Estimates, from a fitted model

For each compound: ML-estimated volume per atom V₀ [Å³]; ML-estimated enthalpy of formation from the elements [eV per atom]
PuS₂ = 20.7, -1.86
ThNa₅H₉ = 12.95, -0.38
K2PoCl6 = 29.6, -1.46
PtNp5O3H9Cl2 = 13.48, -1.52
NpLiSe2 = 22.8, -1.66
RbUSBrO5 = 19.95, -2.33
Ti₀.₈Th₀.₂H₁.₅ = 9.36, -0.49
MnK₄PoBr₈ = 33.6, -1.46
PuKS = 29.1, -1.41
H4SrU3O12 (Im-3m) = 13.27, -2.65
UCuO4 = 12.98, -2.48
Th5Ru3 = 25.0, -0.47
ThBr₃O₈ (P1̄) = 16.56, -0.86